Learned estimates of DFT results for materials that may not exist

ML-r²SCAN+rVV10 with HSE06 band edges predicts that LaScO3(010) with a Sr(111) overlayer has a ΦBn of 1.67 eV.
ML-DFT (r2SCAN) predicts that tetragonal HgMgS2 in I-42d has a high-frequency dielectric constant ε∞ (r2SCAN) of 5.53.
ML-DD-r²SCANH with spin-orbit coupling gives trigonal K2GeAs2S6 in P-3 an estimated energy band gap of 2.62 eV.
ML-DFT (r2SCAN) gives rhombohedral AuIrSe2 in R-3m (temp. 300 K) a κ_lat without phonon-isotope scattering of 19.5 W m-1 K-1.